Estimates for ideal, clean interfaces

formula	theory	remark	work of separation [J/m^2]
P63/mmc Zn(0001) on Pnnm PtGe2(010)	ML-predicted r2SCAN+rVV10	-	1.48
monoclinic MoO2(10-1) covered by hexagonal HfB2(0001)	ML-predicted r2SCAN+rVV10	-	4
cubic Ge(110) covered by tetragonal MnAl(001)	ML-predicted r2SCAN+rVV10	this method failed a lab check: work of separation	2.79
Pm-3m HfRu(110) on Fd-3m ZrW2(110)	ML-predicted r2SCAN+rVV10	-	4.77
rhombohedral ZnPtF6(01-12) covered by orthorhombic Co2Si(001)	ML-predicted r2SCAN+rVV10	this method failed a lab check: work of separation	1.24
cubic CoSi2(111) covered by cubic LuMg(100)	ML-predicted r2SCAN+rVV10	-	3.7
R-3m SnSb2Te4(0001) on R-3m RbLaS2(10-11)	ML-predicted r2SCAN+rVV10	-	0.25
P-4m2 AlInAs2(001) [zincblende (100)] on I-4 ZnAl2Te4(100)	ML-predicted r2SCAN+rVV10	-	0.41
fcc Pd(111) covered by rock-salt InTe(100)	ML-predicted r2SCAN+rVV10	-	2.25
pyrite-type RuSe2(100) covered by hexagonal NbN(10-10)	ML-predicted r2SCAN+rVV10	this method failed a lab check: work of separation	0.8
δ-ZnCl2(100) covered by trigonal ZrS2(0001)	ML-predicted r2SCAN+rVV10	-	0.35
rhombohedral RbTmO2(0001) covered by fcc Al(111)	ML-predicted r2SCAN+rVV10	this method failed a lab check: work of separation	0.33
LiF(110) (rock salt type)–Sr(001) interface	ML-predicted r2SCAN+rVV10	this method failed a lab check: a work of adhesion's change between two substrates	0.48
tetragonal K2HgO2(110) covered by cubic CdSe(110)	ML-predicted r2SCAN+rVV10	-	0.38
Pnma ZrPtGe(001) on C2/c Ta2O5(110)	ML-predicted r2SCAN+rVV10	this method failed a lab check: work of separation	1.53
Pm-3m PrHg(100) on Cmcm InPO4(011)	ML-predicted r2SCAN+rVV10	this method failed a lab check: work of separation	2.89